ML-r²SCAN gives Mg2Al2O5 (C2/m) a CBM effective mass of 0.40 m_0. ML-HSE06 gives ZrTiPo3 (P2_1/m) an estimated energy band gap of 0.00 eV.